Surrogate-model predictions

β-Co(111)/trigonal silica(101̄0) interface
functional: ML-predicted r2SCAN+rVV10
remark: this method failed a lab check: work of separation
W_sep: 2.57 J m⁻²

PtCoO₂(0001)/iron(111) interface
functional: ML-predicted r2SCAN+rVV10
W_sep: 5.32 J m⁻²

Ir₄Si₅(100)/titanium disilicide (010) [Cmcm] interface
functional: ML-predicted r2SCAN+rVV10
W_sep: 2.99 J m⁻²

Mo(110) on Na2O(110) (antifluorite structure)
functional: ML-predicted r2SCAN+rVV10
remark: this method failed a lab check: a work of adhesion's change between two substrates
W_sep: 1.51 J m⁻²

YbHg(110)/LiTa₃O₈(110) interface
functional: ML-predicted r2SCAN+rVV10
remark: this method failed a lab check: work of separation
W_sep: 1.83 J m⁻²

ruthenium(0001)/tantalum hemicarbide (011̄1) interface
functional: ML-predicted r2SCAN+rVV10
W_sep: 4.91 J m⁻²

Cmcm YGe3(001) on Pm-3m SrMg(111)
functional: ML-predicted r2SCAN+rVV10
W_sep: 1.74 J m⁻²

palladium monotelluride (101̄0)/lead(100) interface
functional: ML-predicted r2SCAN+rVV10
W_sep: 0.94 J m⁻²

I4/mmm Sr4P2O(001) on P3121 AlAsO4(10-12)
functional: ML-predicted r2SCAN+rVV10
W_sep: 2.63 J m⁻²

lithium(110)/rubidium fluoride (100) interface
functional: ML-predicted r2SCAN+rVV10
remark: this method failed a lab check: work of separation
W_sep: 0.41 J m⁻²

chromium tetraboride (100)/HgIn(112̄0) interface
functional: ML-predicted r2SCAN+rVV10
W_sep: 2.4 J m⁻²

indium monotelluride (100)/holmium(101̄1) interface
functional: ML-predicted r2SCAN+rVV10
W_sep: 2.11 J m⁻²

titanium monosilicide (110)/molybdenum diphosphide (010) interface
functional: ML-predicted r2SCAN+rVV10
W_sep: 2.17 J m⁻²

palladium(111)/calcium zirconate (001)
functional: ML-predicted r2SCAN+rVV10
remark: this method failed a lab check: a work of adhesion's change between two substrates
W_sep: 1.36 J m⁻²

HoTl(111)/scandium diboride (101̄1) interface
functional: ML-predicted r2SCAN+rVV10
W_sep: 2.31 J m⁻²

gadolinium niobate (010)/strontium molybdate (112) interface
functional: ML-predicted r2SCAN+rVV10
W_sep: 1.05 J m⁻²